Within ML-DD-RSH-CAM, a Mg(Al) center in aluminium phosphide (AlP) (F-43m, No. 216) (remark: further charges may be stable) is found to have an ε(0/-) − Ev of 0.32 eV.
the a-SiO₂/a-HfO₂ interface with W–Ge oxide interlayer (cation ratio 75:25) was studied in ML-r2SCAN (remark: a learned potential made the glass; this method failed a lab check; the HfO2 is largely crystalline), where its Vt shift equals -0.193 V.
Within ML-r2SCAN+rVV10, SnCdAg₂Se₃S (P1, No. 1) is found to have an estimated energy gap of 0.50 eV.
NiO(100) (Fm-3m) on Rb₂CaH₄(001) (I4/mmm) was studied in ML-r2SCAN+rVV10 with HSE06 band edges, where its valence band step from Rb₂CaH₄ to NiO equals 1.17 eV.
Ta₂Zn₂O₇ (C2/m, No. 12) was studied in ML-r2SCAN+U, where its effective hole mass equals 2.01 mₑ.
Within ML-r2SCAN, HgBi₂O₄ (P-3m1, No. 164) is found to have a shear modulus of elasticity of 12.8 GPa.
Within ML-GW (G0W0 from HSE06), Be₂ZrGeSb₄ (I222, No. 23) is found to have an estimated energy gap of 0.22 eV.
Pd₂IrTa (Amm2, No. 38) was studied in ML-r2SCAN, where its estimated energy gap equals 0.00 eV.